Machine-learning estimates (not first-principles results):

Crystal	Space group	System	Theory	Remark	Result
Ba3 K1 O6 Ta1	R-3c, No. 167	-	ML-r2SCAN meta-GGA	without LO-TO splitting	maximum zone-center phonon frequency (no LO-TO splitting) 663 1/cm
alpha-HfW2O8	-	F atom occupying an O lattice site (FO)	ML-HSE06 hybrid DFT	further charges may be stable	acceptor level (0/-) above E_v 4.90 eV
Ag	P6_3/mmc, No. 194	Ti as a dilute alloying solute	ML-r2SCAN meta-GGA	-	heat of solution with respect to the pure elemental solute 0.63 eV
B2 Cs1 Nb1 O6	Pmn2_1, No. 31	-	ML-r2SCAN meta-GGA	without LO-TO splitting	maximum zone-center phonon frequency (no LO-TO splitting) 1508 1/cm
Ba1 O6 Pb1 Ti2	P4mm, No. 99	-	ML-r2SCAN meta-GGA	-	compression modulus 97 GPa
Au3 Ba3 In3 La1	I4/mmm, No. 139	-	ML-r2SCAN meta-GGA	-	E_form -0.69 eV per atom
Nb2 Se9	P-1, No. 2	Sb atom occupying a Se lattice site (SbSe)	ML-DD-RSH-CAM	further charges may be stable	donor level (+/0) above E_v 0.26 eV
Si0.59375Ge0.28125Sn0.125/Si0.625Ge0.375 on Si(001)	-	-	ML-HSE06 + spin-orbit coupling	this method failed a lab check	conduction band discontinuity ΔE_c (positive if higher in Si0.625Ge0.375) 0.06 eV
L21 Co2ZrAl	-	-	ML-r2SCAN meta-GGA	-	shear modulus 99 GPa
Y2NiMoO6	Fm-3m	neutral Ni vacancy, Ni-rich	ML-r2SCAN+U	-	formation energy E_f 1.04 eV
amorphous Si23P4.1Al3.4In3.4O66.2	-	-	ML-r2SCAN+rVV10	a learned potential made the glass	formation energy per atom -2.78 eV per atom
P1 Sb1 Sr2 Zn1	P2_1/m, No. 11	(101) surface, from the bulk band edges	ML-r2SCAN+rVV10	-	IP 3.17 eV